compound & space group & method & result \\
\hline
Ca2NbIr4Si3 & P-4m2 & ML-r2SCAN & cohesive energy per atom 6.22 eV per atom \\
TaReIr2 & I4/mmm & ML-r2SCAN & mean imaginary dielectric constant ε₂ due to interband transitions at wavelengths of 800 to 2500 nm 24.4 \\